Machine-learning estimates, not calculations

ML-predicted HSE06 predicts that a nearest-neighbor pair of a V_Si vacancy and an antimony atom occupying a silicon site in β-Si3N4 (remark: shallow levels aren't counted) has a -1/-3 ionization level above the VBM of 2.73 eV. ML-HSE06 gives O at a site normally held by Al paired with the F-on-O substitution at nearest-neighbour distance in alpha-Al2O3 (R-3c) (remark: shallow levels aren't counted) a +3/+2 level, VBM-referenced of 0.66 eV. estimated HSE06 predicts that Sb on Ga's site next to Si on In's site in CuAu-I ordered InGaAs2 (P-4m2) (an ordered alloy) (remark: shallow levels aren't counted) has a +3/+1 level relative to the VBM of 0.54 eV. ML-HSE06 predicts that C on Si's site next to Te on O's site in α-quartz SiO2 (P3221) (remark: shallow levels aren't counted) has a transition level for +1/0 relative to the VBM of 2.16 eV. surrogate HSE06 gives titanium at a hafnium site next to substitutional tungsten on the hafnium sublattice in polar orthorhombic HfO2 (remark: shallow levels aren't counted) a ε(+2/+1) referenced to the valence band edge of 3.1 eV. ML-estimated HSE06 predicts that a complex of iron replacing an aluminum atom and substitutional magnesium on the aluminum sublattice in wurtzite AlN (P63mc) (remark: shallow levels aren't counted) has a transition level above valence band (+1/0) of 0.17 eV. ML-DFT-HSE06 predicts that a complex of a vanadium interstitial and a sodium interstitial in wurtzite BeO (#186) (remark: shallow levels aren't counted) has a transition level above valence band (+2/+1) of 6.04 eV. ML-predicted HSE06 gives In substituting for Si next to S replacing a C atom in 4H-SiC (remark: shallow levels aren't counted) a thermodynamic +1/0 level above the valence band of 2.99 eV. surrogate HSE06 predicts that a B atom occupying a Ga site paired with a F interstitial in zinc-blende GaAs (remark: shallow levels aren't counted) has a transition level for +1/-1 relative to the VBM of 0.31 eV. ML-HSE06 predicts that Fe at an interstitial site with one Al atom in place of a host Zr atom as its nearest neighbour in monoclinic ZrO2 (P21/c) (remark: shallow levels aren't counted) has a transition level above valence band (+2/+1) of 1.99 eV. estimated HSE06 predicts that Ta on La's site next to interstitial H in hexagonal La2O3 (remark: shallow levels aren't counted) has a ε(+3/+1) above the valence band maximum of 3.11 eV. ML-predicted HSE06 gives the Se-on-P substitution immediately neighbouring Ga occupying one P site in zinc-blende InP (remark: shallow levels aren't counted) a +1/0 level, VBM-referenced of 0.6 eV. ML-HSE06 gives H at an interstitial site next to Be at a site normally held by In in bixbyite In2O3 (remark: shallow levels aren't counted) a transition level above valence band (+1/0) of 0.69 eV. ML-HSE06 gives a complex of interstitial Fe and interstitial O in cubic Y2O3 (Ia-3) (remark: shallow levels aren't counted) a transition level above valence band (0/-1) of 2.96 eV. ML-estimated HSE06 gives the C_O substitutional defect directly beside the F interstitial in anatase TiO2 (I41/amd) (remark: shallow levels aren't counted) a ε(0/-1) − E_V of 3.38 eV. ML-HSE06 predicts that a complex of substitutional carbon on the gallium sublattice and a K_i interstitial in β-Ga2O3 (remark: shallow levels aren't counted) has a location of ε(+2/0) above the valence band edge of 3.9 eV. surrogate HSE06 predicts that the P_S-Cl_i pair in zinc-blende ZnS (F-43m) (remark: shallow levels aren't counted) has a +2/+1 ionization level above the VBM of 0.26 eV. estimated HSE06 predicts that interstitial Ni beside Au replacing a Ge atom in SiGe, ordered as zinc blende (the real alloy is random) (remark: shallow levels aren't counted) has a (0/-1) level measured from the valence band maximum of 0.39 eV. ML-estimated HSE06 predicts that one C atom in an interstitial position directly beside substitutional C on the Ge site in quartz-type GeO2 (remark: shallow levels aren't counted) has a E(+1/0) − E_VBM of 3.49 eV. ML-predicted HSE06 predicts that the In_Si-Mo_Si complex in orthorhombic Si2N2O (remark: shallow levels aren't counted) has a +1/0 thermodynamic level (from VBM) of 2.13 eV. ML-HSE06 gives Zn on the Cu sublattice with In substituting for Cu as its nearest neighbour in Cu2O (Pn-3m) (remark: shallow levels aren't counted) a +1/0 level, VBM-referenced of 1.57 eV. ML-predicted HSE06 predicts that the N monovacancy immediately neighbouring interstitial K in wurtzite GaN (remark: shallow levels aren't counted) has a position of the +2/+1 level above the VBM of 2.35 eV. ML-estimated HSE06 gives substitutional Ag on the Si site next to the Ta-on-Si substitution in silicon (remark: shallow levels aren't counted) a transition level above valence band (0/-1) of 0.72 eV. ML-predicted HSE06 predicts that the Be-on-Zr substitution and W substituting for Hf side by side in HfZrO4 (Pc) (an ordered alloy) (remark: shallow levels aren't counted) has an energy of the +1/0 transition above the valence band top of 1.02 eV.